Estimated by a model fitted to DFT

the orthorhombic CuTe(001)/tetragonal Pt<sub>2</sub>Si(101) interface was studied in surrogate r²SCAN+rVV10, where its work of interfacial separation equals 0.86 J/m2.
Within surrogate r²SCAN+rVV10, the sulvanite-type Cu<sub>3</sub>TaTe<sub>4</sub>(110)/tetragonal ZnSnAs<sub>2</sub>(110) interface is found to have a work of interfacial separation of 0.69 J/m2.